Estimates, from a fitted model

For each compound: ML-estimated energy gap [eV]; ML-estimated melting point [K]
Ce4GaSbS8.99Te0.01: 2.00 1600
InBi2Se4I: 1.09 1000
Lu2CrSbWO10: 2.55 1900
Cs2Mg3Se4 [P2/c]: 3.56 1400
MoTiAlO6: 2.07 1700
Ga0.71In0.29As0.91Sb0.09: 0.87 1200
Cs0.8Na1.2AgBiI6: 1.80 730
MgZnGe2O6: 4.96 1600